Rough figures, taken from calculations and perturbed at random.

The approximate HSE06 functional places the pairing energy for Fermi energy at mid-gap (positive = bound) for the S–vacancy pair in germanium at 2.5 eV.
Q: What is the approximate r2SCAN+rVV10 with HSE06 band edges E_v(WSe2) - E_v(Mo0.25W0.75S2) for a bilayer with Mo0.25W0.75S2 on top of WSe2 (remark: this method failed a lab check: barrier for holes)? A: 0.97 eV.
In the approximate r2SCAN description of S migration by the interstitial mechanism in MgO (Fm-3m, rock-salt, charge 0), the migration barrier for 3D diffusion is about 1.28 eV.
Within the approximate r2SCAN+rVV10 approximation, the W_sep for P63/mmc ZrNi3(10-10) on Ibam SiS2(110) (remark: this method failed a lab check: work of separation) takes the value 1.26 J/m2.
Using approximate r2SCAN+rVV10 with HSE06 band edges, we find that the Φ_Bp for tetragonal Cu2ZnSnS4(100) covered by cubic TbHg(110) (remark: this method failed a lab check: a barrier's change between two metals on one substrate; 4f levels left out) is 1.2 eV.
